Estimated by a model fitted to DFT

Task: estimate the estimated r2SCAN+rVV10 result for I4/mmm Rb2HgO2(001) on Fm-3m BaSe(100).
Answer: work of interfacial separation 0.22 J/m²

Q: What does estimated r2SCAN+rVV10 give for Im-3m lithium(111)/Fm-3m lanthanum monosulfide (100)?
A: The work of interfacial separation is 0.83 J/m².

Q: What does estimated r2SCAN+rVV10 give for Pm-3m ErMg(100)/I4/mmm tungsten disilicide (001)?
A: The work of interfacial separation is 3.86 J/m².

Q: What does estimated r2SCAN+rVV10 give for I4/mcm Zr2Ni(101)/C2/m barium bismuthate (010) (remark: this method failed a lab check: work of separation)?
A: The work of interfacial separation is 4.34 J/m².

Q: What does estimated r2SCAN+rVV10 give for Fm-3m NiSi2(110) on P6/mmm YB2(10-11)?
A: The work of interfacial separation is 2.52 J/m².

Q: What does estimated r2SCAN+rVV10 give for Fd-3m LaMg2(110)/Pm-3m rubidium manganese fluoride (100) (remark: this method failed a lab check: work of separation)?
A: The work of interfacial separation is 1.99 J/m².

Q: What does estimated r2SCAN+rVV10 give for Fm-3m scandium dodecaboride (110)/Fm-3m lutetium monosulfide (100)?
A: The work of interfacial separation is 2.69 J/m².

Task: estimate the estimated r2SCAN+rVV10 result for P6/mmm yttrium disilicide (10-10)/Pnma nickel germanide (001).
Answer: work of interfacial separation 2.37 J/m²

Task: estimate the estimated r2SCAN+rVV10 result for Fm-3m Co2FeAl(100)/I4/mmm tin(IV) fluoride (001) (remark: this method failed a lab check: work of separation).
Answer: work of interfacial separation 1.2 J/m²

Task: estimate the estimated r2SCAN+rVV10 result for Cmc21 HfGeTe4(010)/I4mm BST50(100) [perovskite (110)].
Answer: work of interfacial separation 0.32 J/m²

Q: What does estimated r2SCAN+rVV10 give for Pm-3m VIr3(110)/Pmc21 InGaN2(100) [wurtzite (11-20)] (remark: this method failed a lab check: work of separation)?
A: The work of interfacial separation is 2.82 J/m².

Task: estimate the estimated r2SCAN+rVV10 result for Fm-3m palladium(111)/Cmce gallium(001).
Answer: work of interfacial separation 3.41 J/m²

Task: estimate the estimated r2SCAN+rVV10 result for Fm-3m silver(110)/P-3m1 magnesium antimonide (0001) (remark: this method failed a lab check: work of separation).
Answer: work of interfacial separation 1.53 J/m²

Task: estimate the estimated r2SCAN+rVV10 result for Pm-3m VIr3(111)/P63/mmc indium monoselenide (0001) (remark: this method failed a lab check: work of separation).
Answer: work of interfacial separation 1.07 J/m²

Task: estimate the estimated r2SCAN+rVV10 result for Fm-3m GeTe(100) on P213 RuSi(100).
Answer: work of interfacial separation 1.91 J/m²

Task: estimate the estimated r2SCAN+rVV10 result for P63/mmc Ti3AlC2(0001) on P6/mmm SrPd5(10-10).
Answer: work of interfacial separation 5.03 J/m²

Task: estimate the estimated r2SCAN+rVV10 result for I4/mcm Zr2Ni(101)/P4/nmm AgLaOS(001) (remark: this method failed a lab check: work of separation).
Answer: work of interfacial separation 3 J/m²

Task: estimate the estimated r2SCAN+rVV10 result for I41/amd scandium vanadate (100)/P63/mmc molybdenum ditelluride (0001).
Answer: work of interfacial separation 0.35 J/m²

Q: What does estimated r2SCAN+rVV10 give for Fm-3m sodium selenide (110)/R-3m cadmium chloride (0001)?
A: The work of interfacial separation is 0.19 J/m².

Task: estimate the estimated r2SCAN+rVV10 result for Fm-3m silver(111)/P-3m1 samarium oxysulfide (0001) (remark: this method failed a lab check: work of separation).
Answer: work of interfacial separation 0.65 J/m²

Q: What does estimated r2SCAN+rVV10 give for Fddd titanium disilicide (001)/P63/mmc silver cobalt oxide (0001) (remark: this method failed a lab check: work of separation)?
A: The work of interfacial separation is 2.32 J/m².

Task: estimate the estimated r2SCAN+rVV10 result for Fddd Ag2SeO4(001) on R-3m Ba3V2O8(0001).
Answer: work of interfacial separation 0.55 J/m²

Q: What does estimated r2SCAN+rVV10 give for Im-3m molybdenum(110)/P-43m copper tantalum selenide (110) (remark: this method failed a lab check: work of separation)?
A: The work of interfacial separation is 1.71 J/m².

Task: estimate the estimated r2SCAN+rVV10 result for Fm-3m potassium sulfide (110)/Pnma molybdenum trioxide (100).
Answer: work of interfacial separation 0.51 J/m²